1. InAlAs (50% In)/In0.5Ga0.5As0.5Sb0.5 heterostructure (substrate: GaSb(001)): ML-HSE06 + SOC (remark: this method failed a lab check) electron barrier from the first layer into the second -0.21 eV
2. PrRh2Ge2 [No. 139], (101)-oriented surface: ML-DFT (r2SCAN) surface energy 1.58 J/m²
3. LiInMo2O8 [No. 82], (001)-oriented surface: ML-r²SCAN+rVV10 surface energy 0.64 J/m²
4. amorphous Si93H7 at 2.243 g/cm³: ML-DFT (r2SCAN) (remark: a learned potential made the glass) static dielectric constant 15.7